Estimates, from a fitted model

# ML-estimated room-temperature thermal conductivity [W m⁻¹ K⁻¹]; ML-estimated mean atomic volume [Å³]; ML-estimated bulk modulus [gigapascals]
Y3Al5S12, 2.6, 20.5, 73
K2FeAs2, 1.9, 27.9, 25.1
AgNdSe<sub>2</sub>, 0.9, 25.1, 57
Ta2GaSb2, 7.2, 20.1, 122
Er<sub>3</sub>FO<sub>10</sub>Sn<sub>3</sub>, 2.1, 12.40, 192
H<sub>3</sub>NaTe<sub>2</sub>Tl<sub>2</sub>, 0.8, 22.4, 19.0
Ir<sub>2</sub>K<sub>2</sub>O<sub>5</sub>, 4.0, 14.33, 88
GaSiTe3, 1.1, 29.6, 32.9